Learned estimates of DFT results for materials that may not exist (not first-principles results)

1. GdSiPN$_4$ (space group I$\bar{4}$): ML-HSE06 hybrid DFT estimated energy band gap 5.0 eV
2. Mg$_5$Ag$_3$F$_{15}$ (space group R$\bar{3}$c): ML-HSE06 hybrid DFT estimated energy band gap 0.0 eV